crystal  space group  system  method  result
SrCd3Ag2F10  Cmcm  -  ML-DFT-r2SCAN  mean lattice thermal conductivity with one isotope of each element at 300 K by the Boltzmann equation in r2SCAN 1.3 W/(m K)
monoclinic CrKP$_2$S$_7$  #5  -  ML-DFT-r2SCAN  mean lattice thermal conductivity with one isotope of each element at 300 K by the Boltzmann equation in r2SCAN 0.7 W/(m K)
Al4SnS7  Pmn21  at 300 K  ML-DFT-r2SCAN  isotopically pure lattice thermal conductivity 3.1 W/(m K)
tetragonal WZn$_2$CaN$_4$  #121  at 300 K  ML-DFT-r2SCAN  isotopically pure lattice thermal conductivity 11 W/(m K)
monoclinic In$_5$TlS$_6$  #11  at 300 K  ML-r²SCAN+rVV10  isotopically pure lattice thermal conductivity 0.7 W/(m K)
K6Mg2(CO3)4(SO4)  Fd-3  at 300 K  ML-DFT-r2SCAN  isotopically pure lattice thermal conductivity 1.0 W/(m K)
monoclinic MgTl$_2$SiO$_4$  #7  at 300 K  ML-DFT-r2SCAN  isotopically pure lattice thermal conductivity 0.7 W/(m K)
CaSc2O4  Cm  -  ML-DFT-r2SCAN  mean lattice thermal conductivity with one isotope of each element at 300 K by the Boltzmann equation in r2SCAN 7 W/(m K)
CsTh2AsP2  P-3m1  at 300 K  ML-r²SCAN+rVV10  isotopically pure lattice thermal conductivity 4 W/(m K)
NaNi3NbO6  R-3c  at 300 K  ML-DFT-r2SCAN  isotopically pure lattice thermal conductivity 4 W/(m K)
trigonal ordered Sr$_{2.8}$Ca$_{4.2}$ZnO$_8$  #162  temperature: 300  ML-DFT-r2SCAN  mean lattice thermal conductivity with one isotope of each element at 300 K by the Boltzmann equation in r2SCAN 3.0 W/(m K)
Mn4H17P9O23  P1  at 300 K  ML-r²SCAN+U+rVV10  isotopically pure lattice thermal conductivity 1.2 W/(m K)
orthorhombic RbYSe$_2$O$_6$  #62  -  ML-DFT-r2SCAN  mean lattice thermal conductivity with one isotope of each element at 300 K by the Boltzmann equation in r2SCAN 1.0 W/(m K)
monoclinic NiMg$_2$TeO$_6$  #14  at 300 K  ML-r²SCAN+U  isotopically pure lattice thermal conductivity 6 W/(m K)
GaTiO3  P-31m  -  ML-DFT-r2SCAN  mean lattice thermal conductivity with one isotope of each element at 300 K by the Boltzmann equation in r2SCAN 16 W/(m K)
triclinic Be$_3$Ti$_3$Rb$_4$K$_2$Se$_{12}$  #2  at 300 K  ML-r²SCAN+rVV10  isotopically pure lattice thermal conductivity 0.4 W/(m K)